This document contains no calculations or measurements, only machine-learned estimates of what each named method would give. Some random noise has been added.

Method: ML-DFT-HSE06; property: binding energy (positive if they attract) (between neutral defects); structure: a Sc substitutional on Ga paired with a P substitutional on O in beta-gallium oxide (C2/m, monoclinic); value: -1.08 eV.
For a system consisting of the silver(111)/tantalum nitride (10-11) (ε-TaN type) stack with an amount of Ti equivalent to 0.86 ML between the layers (remark: not checked against measurements), the ML-DFT-r2SCAN work of adhesion (energy per area to part the interface into relaxed surfaces, leaving the impurity where the energy is lower) is 2.7 J/m2.
Applied to a pair made of In at the Si position and a vacant Ge site in zinc-blende SiGe (an ordered alloy), ML-DFT-HSE06 gives the complex binding energy (neutral defects, > 0 is attractive) as 1.40 eV.
Entry for gallium(010)/rutile-type magnesium fluoride (110) with 1.3e15 atoms/cm² of C between film and substrate (remark: not checked against measurements): ML-DFT-r2SCAN relaxed interfacial work of separation = 0.1 J/m2.
